Surrogate-model predictions

Compound & Functional & Remark & Work of separation [J/m²] \\
\hline
hexagonal AuSn (10-11)/cubic ScPt (111) & surrogate r²SCAN+rVV10 & - & 2.44 \\
delafossite PtCoO2 (01-12)/orthorhombic BaPd (111) & surrogate r²SCAN+rVV10 & - & 1.95 \\
fcc Pd (100)/orthorhombic PdSe2 (001) & surrogate r²SCAN+rVV10 & this method failed a lab check: work of separation & 1.81 \\
bcc V (110)/tetragonal SrO2 (001) & surrogate r²SCAN+rVV10 & this method failed a lab check: work of separation & 6.89 \\
hexagonal AlB2 (0001)/TiSi2 (111) (Fddd) & surrogate r²SCAN+rVV10 & - & 1.91 \\
orthorhombic V3B4 (001)/trigonal Ag2BaS2 (10-11) & surrogate r²SCAN+rVV10 & this method failed a lab check: work of separation & 1.58 \\
Fd-3m HfMo2(100) on Pm-3m TmMg(100) & surrogate r²SCAN+rVV10 & - & 4.05 \\
P63/mmc Hf3Al3C5(0001) on Fmmm Cs2P3(001) & surrogate r²SCAN+rVV10 & this method failed a lab check: work of separation & 0.33 \\
I4/mmm Gd2BiO2(001) on P42/n Zr3Ge(100) & surrogate r²SCAN+rVV10 & - & 2.91 \\
bcc Ta (110)/tetragonal CdZnTe2 (100) [zincblende (110)] & surrogate r²SCAN+rVV10 & this method failed a lab check: work of separation & 1.93 \\
monoclinic ScNbO4 (110)/tetragonal InGaAs2 (100) [zincblende (110)] & surrogate r²SCAN+rVV10 & - & 0.48 \\
orthorhombic CuTe (001)/hexagonal LaCu2 (10-11) & surrogate r²SCAN+rVV10 & - & 1.46 \\